Surrogate-model predictions

Task: estimate the estimated HSE06 result for the Coᵢ–Nb_Hf complex in baddeleyite-type hafnium oxide.
Answer: binding energy (positive if they attract) (between neutral defects) 0.44 eV